A fitted model's guesses (not simulated directly)

We ran ML-DFT-r2SCAN on LuTl3 (Pm-3m) and found that its plasma frequency is 6.97 eV.

When the (151) face of orthorhombic Ta7B2 (Cmmm, #65) is calculated with ML-DFT-r2SCAN, the surface energy is 3.11 J/m².